Calculated results with some random noise added

| Crystal | Symmetry | Case | Method | Remark | Result |
|---|---|---|---|---|---|
| monoclinic zirconium oxide | P21/c, No. 14 | In_{i} diffusion, q=+1 | approximate HSE06 | - | 2D migration barrier in the (1 0 0) plane 1.87 eV |
| wurtzite aluminium nitride | P63mc, No. 186 | calcium–calcium complex (Ca_{Al}–Ca_{Al}) | approximate HSE06 | - | pairing energy (isolated defects minus complex) for neutral pair from neutral constituents 0.27 eV |
| diamond (carbon) | - | aluminum–germanium complex (Al_{C}–Ge_{C}) | approximate HSE06 | - | pairing energy (isolated defects minus complex) for (Al_{C}-Ge_{C})^0 from Al_{C}^0 + Ge_{C}^0 -0.45 eV |
| tetragonal strontium titanium oxide | I4/mcm, No. 140 | diffusion of the S_{O}-V_{O} complex, q=+2 | approximate r²SCAN | - | Em (3D) 1.02 eV |
| α-quartz SiO2 | P3221 | Zr on Si's site next to interstitial Na | approximate HSE06 | - | pairing energy (isolated defects minus complex) for (Zr_{Si}-Na_{i})^+ from Zr_{Si}^0 + Na_{i}^+ 0.07 eV |
| 2H-tungsten(IV) selenide | - | tungsten monovacancy (V_{W}) | approximate HSE06 | at or just beyond a band edge in HSE06 | E(+/0) - E_VBM -0.51 eV |
| 4H-carborundum | P63mc, No. 186 | gallium–magnesium complex (Ga_{Si}–Mg_{Si}) | approximate HSE06 | - | E(2-/3-) - E_VBM 2.11 eV |
| zinc-blende aluminium arsenide | F-43m, No. 216 | diffusion of the Se_{As}-V_{As} complex, q=+2 | approximate r²SCAN | The guest and the vacancy have formal charges of one sign, so they may repel, and be kept together only by the definition | Em (3D) 2.08 eV |
| InGaZnO4 (indium gallium zinc oxide) | P2/m, No. 10 | nitrogen–nitrogen complex (N_{O}–N_{O}), an ordered alloy | approximate HSE06 | - | pairing energy (isolated defects minus complex) for EF at the CBM -0.45 eV |
| HfZrO4 | Pc | Co migration by the interstitial mechanism, ordered ferroelectric, charge +3 | approximate r²SCAN | At the highest saddle the closed shell isn't the lowest electronic state; If the spin changes on the way, to 2 unpaired electrons, the barrier in r2SCAN in the smaller cell could be as low as 3.18 eV; If the spin changes on the way, to 4 unpaired electrons, the barrier in r2SCAN could be as low as 2.86 eV; If the spin changes on the way, to 4 unpaired electrons, the barrier in HSE06 could be as low as 2.88 eV | [1 0 0] migration barrier 3.92 eV |
| β-trisilicon tetranitride | - | aluminum–oxygen complex (Al_{Si}–O_{i}) | approximate HSE06 | - | pairing energy (isolated defects minus complex) for (Al_{Si}-O_{i})^- from Al_{Si}^- + O_{i}^0 0.63 eV |
| elemental silicon-I | - | zinc–zinc complex (Zn_{Si}–Zn_{Si}) | approximate HSE06 | - | pairing energy (isolated defects minus complex) for EF at midgap 1.52 eV |
| SnO | P4/nmm | Fe migration by the interstitial mechanism, tetragonal, charge +1, unpaired electrons: 3 | approximate HSE06 | - | 2D migration barrier in the (0 0 1) plane 0.44 eV |
| zinc-blende gallium(III) antimonide | F-43m, No. 216 | P_{i} diffusion, q=+1 | approximate r²SCAN | - | Em (3D) 0.39 eV |
| 2H-WS2 | P63/mmc | N on S's site next to O on S's site | approximate HSE06 | N_S–O_S(0) has its parts in two layers | pairing energy (isolated defects minus complex) for (N_{S}-O_{S})^0 from N_{S}^0 + O_{S}^0 -0.02 eV |
| hexagonal germanium oxide | - | nitrogen–yttrium complex (N_{O}–Y_{Ge}) | approximate HSE06 | N_O–Y_Ge can rearrange into a lower defect; Y_Ge can rearrange into a lower defect | pairing energy (isolated defects minus complex) for (N_{O}-Y_{Ge})^0 from N_{O}^0 + Y_{Ge}^0 1.07 eV |
| hexagonal boron nitride | - | oxygen–oxygen complex (O_{N}–O_{N}) | approximate HSE06 | the host may rearrange around O_N–O_N(-2) | pairing energy (isolated defects minus complex) for (O_{N}-O_{N})^2- from O_{N}^- + O_{N}^- 2.91 eV |
| zinc-blende SiGe | F-43m | Ga on Si's site next to Sn on Ge's site, an ordered alloy | approximate HSE06 | Sn_Ge(0) can rearrange into a lower defect | pairing energy (isolated defects minus complex) for neutral pair from neutral constituents -0.51 eV |
| baddeleyite-type hafnium dioxide | - | vacancy–hydrogen complex (V_{Hf}–H_{i}) | approximate HSE06 | the host may rearrange around v_Hf–H_i(-5); v_Hf–H_i(-5) may not be converged | E(3-/5-) - E_VBM 5.68 eV |
| sapphire (aluminium oxide) | - | gallium–silicon complex (Ga_{Al}–Si_{Al}) | approximate HSE06 | some electrons of Ga_Al–Si_Al(-3) may be the host's own | E_CBM - E(-/3-) 0.77 eV |
| rock-salt zirconium mononitride | Fm-3m, No. 225 | diffusion of the C_{N}-V_{N} complex | approximate r²SCAN | - | Em (3D) 4.76 eV |
| zinc-blende ZnSe | - | nitrogen–vacancy complex (N_{Se}–V_{Zn}) | approximate HSE06 | N_Se–v_Zn can rearrange into a lower defect | pairing energy (isolated defects minus complex) for EF at midgap -0.42 eV |
| ZB gallium(III) arsenide | - | boron–nitrogen complex (B_{Ga}–N_{As}) | approximate HSE06 | B_Ga–N_As(-2) has rearranged away from the named sites | E(0/2-) - E_VBM 0.46 eV |
| fcc copper | Fm-3m, No. 225 | diffusion of the Pd_{Cu}-V_{Cu} complex | approximate r²SCAN | - | Em (3D) 0.72 eV |
| ZB indium(III) phosphide | - | beryllium–nitrogen complex (Be_{In}–N_{P}) | approximate HSE06 | - | pairing energy (isolated defects minus complex) for EF at midgap -0.37 eV |
| hexagonal lanthanum(III) oxide | P-3m1, No. 164 | diffusion of the Hf_{La}-V_{La} complex, q=-2 | approximate HSE06 | - | 2D migration barrier in the (0 0 1) plane 1.82 eV |
| CaF2 (calcium difluoride) | Fm-3m, No. 225 | lanthanum–lanthanum complex (La_{Ca}–La_{Ca}) | approximate HSE06 | - | pairing energy (isolated defects minus complex) for neutral pair from neutral constituents 1.14 eV |
| cubic indium sesquioxide | - | zirconium–oxygen complex (Zr_{In}–O_{i}) | approximate HSE06 | - | E(+/-) - E_VBM 2.11 eV |
| wurtzite beryllia | P63mc, No. 186 | lithium–lithium complex (Li_{Be}–Li_{Be}) | approximate HSE06 | - | E(+/0) - E_VBM 0.06 eV |
| cubic scandium(III) oxide | - | magnesium–nitrogen complex (Mg_{Sc}–N_{O}) | approximate HSE06 | Mg_Sc–N_O(+4) can rearrange into a lower defect; the host may rearrange around Mg_Sc–N_O(+4) | pairing energy (isolated defects minus complex) for (Mg_{Sc}-N_{O})^4+ from Mg_{Sc}^0 + N_{O}^4+ 1.2 eV |
| rutile titania | P42/mnm, No. 136 | vacancy–vacancy complex (V_{O}–V_{Ti}) | approximate HSE06 | sensitive to the host's soft mode; the host may rearrange around v_O–v_Ti(+1) | E(+/2-) - E_VBM 1.22 eV |
| β-gallia | C2/m, No. 12 | Li_{i} diffusion, q=+1 | approximate r²SCAN | - | [0 1 0] migration barrier 0.17 eV |